Output of a DFT surrogate for known or invented materials (not calculations)

When the β-Al1.25In0.5Ga0.25O3/β-Al0.5In0.5GaO3 heterojunction, coherently strained to (−201)-oriented β-Al0.75Ga1.25O3 is calculated with an ML model of a dielectric-dependent hybrid+SOC (remark: this method failed a lab check), the Ec(second layer) - Ec(first layer) is -0.52 eV.
We ran an ML model of a dielectric-dependent hybrid+SOC on the BaTi0.5Ge0.5O3/NaNbO3 heterojunction, coherently strained to (001)-oriented PrScO3 (remark: this method failed a lab check) and found that its Ec(second layer) - Ec(first layer) is -0.97 eV.
We ran an ML model of a dielectric-dependent hybrid+SOC on La0.5Y0.5InO3/AgTa0.25Nb0.75O3 on PrScO3(001) (remark: this method failed a lab check) and found that its Ec(second layer) - Ec(first layer) is -1.83 eV.
When the β-Al0.5In0.5GaO3/β-Ga2O3 heterojunction, coherently strained to (010)-oriented β-Al0.25Ga1.75O3 is calculated with an ML model of a dielectric-dependent hybrid+SOC (remark: this method failed a lab check), the Ec(second layer) - Ec(first layer) is 0.14 eV.